Approximate values from a learned model for possibly hypothetical materials (not simulated directly):

Task: estimate the ML model of a dielectric-dependent hybrid + spin-orbit coupling result for the Pb₀.₅Sr₀.₅ZrO₃/SrHfO₃ interface, pseudomorphic on GdLuO₃(001) (remark: this method failed a lab check).
Answer: electron barrier from the first layer into the second 0.9 eV

Q: What does ML-r²SCAN+rVV10 give for glassy InSiSe (atomic ratio In:Si:Se = 16:62:22) (remark: a learned potential made the glass)?
A: The Young's modulus is 66 GPa.

Q: What does ML-r²SCAN with HSE06's shift give for glassy Zn–Y–P–O (22.9 at.% Zn, 14 at.% Y, 5.5 at.% P and 57.6 at.% O) (remark: a learned potential made the glass; this method failed a lab check)?
A: The predicted Tauc gap is 3.9 eV.

Q: What does ML-r²SCAN+rVV10 with HSE06 band edges give for Ni(001) on SrO(110) (rock salt structure)?
A: The electron barrier is 1.7 eV.

Q: What does ML-r2SCAN give for glassy La–Pb–O (29.8 at.% La, 12.8 at.% Pb and 57.4 at.% O) (remark: a learned potential made the glass)?
A: The static dielectric constant is 23.

Q: What does ML-r²SCAN+rVV10 with HSE06 band edges give for Pm3̄m HoRh(100) on a R3̄c TeO₃(011̄2) substrate (remark: this method failed a lab check; 4f levels left out)?
A: The electron barrier is -0.3 eV.

Task: estimate the ML-r2SCAN result for the NaYSi₂O₆ (110) surface in C2/c.
Answer: ionization energy 6.7 eV

Q: What does an ML model of a dielectric-dependent hybrid + spin-orbit coupling give for the CaZrO₃/LaSc₀.₇₅Al₀.₂₅O₃ interface, pseudomorphic on PbZrS₃(001) (remark: this method failed a lab check)?
A: The hole barrier from the first layer into the second is -0.5 eV.

Q: What does ML-r2SCAN give for TiRh₃ on top of GaSb(001)?
A: The interface energy is 0.4 J/m².

Task: estimate the ML-r²SCAN+rVV10 result for Bi₂Se₂S in C2/m.
Answer: bulk modulus 27 GPa

Task: estimate the ML-r2SCAN result for Hf2SnC in P63/mmc.
Answer: phonon-limited resistivity at 300 K 15 μΩ cm

Task: estimate the ML-r²SCAN with HSE06 band edges result for Co on Zn's site in ZnS in P63mc (remark: further charges may be stable).
Answer: transition level above valence band (0/-1) 2.9 eV

Task: estimate the ML-r2SCAN result for the BaSc₂SSe₃ (130) surface in Cmcm.
Answer: ionization energy 4.9 eV

Task: estimate the ML-HSE06 + spin-orbit coupling result for In0.8125Ga0.1875P/Al0.5Ga0.5Sb on MgSe(110) (remark: this method failed a lab check).
Answer: electron barrier from the first layer into the second 0.6 eV

Q: What does ML-r2SCAN give for glassy Hf–Al–O–N (30.7 at.% Hf, 9.2 at.% Al, 30.1 at.% O and 30.1 at.% N) (remark: a learned potential made the glass)?
A: The static dielectric constant is 22.

Task: estimate the ML-r²SCAN with HSE06 band edges result for Ir₂P on top of InGaP₂(001) (remark: this method failed a lab check).
Answer: electron barrier 0.8 eV

Q: What does ML-r2SCAN give for silver dissolved at low concentration in bcc tantalum metal?
A: The heat of solution from its element is 1.0 eV.

Q: What does ML-r²SCAN with hybrid band edges give for amorphous Sm0.8Ba0.2O1.02N0.25 on 4H-SiC (remark: a learned potential made the glass; this method failed a lab check; 4f levels left out)?
A: The electron barrier is -0.4 eV.

Q: What does ML-r2SCAN give for Sn in Au at 600 K?
A: The free energy of segregation to grain boundaries is -0.3 eV.

Task: estimate the ML-HSE06 + spin-orbit coupling result for the Al₀.₅₆₂₅Ga₀.₄₃₇₅As₀.₅₆₂₅P₀.₄₃₇₅/Cd₀.₃₁₂₅Zn₀.₆₈₇₅S interface, pseudomorphic on Se(110) (remark: this method failed a lab check).
Answer: hole barrier from the first layer into the second 1.1 eV

Task: estimate the ML-r2SCAN result for the (100) surface of Hf2CuGa4 in Cmcm.
Answer: surface energy 1.7 J/m2

Task: estimate the ML-r²SCAN and HSE06 result for Cu₅O₂(NO₄)₂ in I4̄.
Answer: static dielectric constant 7

Task: estimate the ML-r²SCAN+rVV10 with HSE06 band edges result for Pm3̄m Ca₃SnO(110)/I4/mmm Ba₂SnO₄(001).
Answer: valence offset (film less substrate) 4.5 eV

Q: What does ML-r2SCAN give for ordered KHf₀.₅Zr₀.₅CuSe₃ in Cmcm?
A: The electronic permittivity by r2SCAN is 8.